# A fitted model's guesses for materials that may not exist

Calculations on Ba2Gd2CrAsBrO7 (space group I4mm) with ML-r²SCAN yield a volumetric mass density of 6.4 g/cm³.